Surrogate-model predictions

* RuAl(110) on BiOCl(001) (matlockite structure): ML-predicted r²SCAN+rVV10 (remark: this method failed a lab check: a work of adhesion's change between two substrates) interface separation energy 0.51 J m-2
* cubic InAs(110) with a cubic NbO(110) overlayer: ML-predicted r²SCAN+rVV10 (remark: this method failed a lab check: work of separation) work of separation per unit area 2.04 J m-2
* hexagonal MgB2(10-11) with a cubic SrHg(110) overlayer: ML-predicted r²SCAN+rVV10 work of separation per unit area 1.57 J m-2
* B2 VTc(110) with a trigonal Zr5Te6(11-20) overlayer: ML-predicted r²SCAN+rVV10 work of separation per unit area 2.79 J m-2